Surrogate-model predictions

monoclinic HfO2 (space group P21/c), As on Hf's site next to Ca on Hf's site | estimated hybrid DFT (HSE06) | binding energy (positive if they attract) (As_Hf(+1) + Ca_Hf(0) → As_Hf–Ca_Hf(+1)) 0.78 eV